Within ML-HSE06, amorphous Sb66Sc34 oxide (remark: a learned potential made the glass) is found to have an estimated gap with tail states of 3.91 eV.

Within ML-r²SCAN, Si0.65Ta0.35O1.64N0.36 glass (remark: a learned potential made the glass) is found to have an estimated gap with tail states of 2.71 eV.

Te43Si32Se22Ge3 glass was studied in ML-r2SCAN+D3 (remark: a learned potential made the glass), where its estimated band gap (tail states excluded) equals 1.57 eV.

Within ML-r²SCAN, Al2O3–SiO2–TiO2 glass (52.7 mol% Al2O3, 39.7 mol% SiO2, 7.6 mol% TiO2) (remark: a learned potential made the glass) is found to have an estimated gap with tail states of 3.29 eV.